# Surrogate-model predictions for real and hypothetical materials

Calculations on a rhombohedral ordered Cs$_{1.5}$Na$_{0.5}$Se(11$\bar{2}$0) slab (No. 167) with ML-r2SCAN+rVV10 yield an ionization potential of 2.81 eV.
Calculations on an orthorhombic Rb$_{4}$GeW$_{3}$O$_{12}$(001) slab (No. 19) with ML-DFT-r2SCAN yield an ionization potential of 5.09 eV.
With ML-DFT-r2SCAN, we obtain for an orthorhombic YNb$_{2}$O$_{5}$N(010) slab (No. 62) an ionization potential of 6.53 eV.
Calculations on a triclinic LaTi$_{2}$NbCoO$_{8}$(010) slab (No. 2) with ML-r2SCAN+U yield an ionization potential of 4.24 eV.
With ML-DFT-r2SCAN, we obtain for a tetragonal Ba$_{3}$ZrO$_{5}$(100) slab (No. 130) an ionization potential of 3.23 eV.
Calculations on a monoclinic ErSi$_{2}$C$_{2}$N(110) slab (No. 15) with ML-DFT-r2SCAN (remark: 4f levels left out) yield an ionization potential of 4.46 eV.
With ML-r2SCAN+rVV10, we obtain for a triclinic Li$_{2}$Mn$_{2}$O$_{7}$·2H$_{2}$O(110) slab (No. 2) an ionization potential of 6.66 eV.
With ML-DFT-r2SCAN, we obtain for a rhombohedral silver gallium sulfide(10$\bar{1}$1) slab (No. 166) an ionization potential of 5.84 eV.